Approximate values from a learned model for materials that may not exist (not calculations)

With ML-r²SCAN+D3, we obtain for amorphous Ge-Se-As-Si (32 at.% Se, 16 at.% As and 9 at.% Si, balance Ge) (remark: a learned potential made the glass) a formation energy per atom (ΔEf) of -0.1 eV per atom.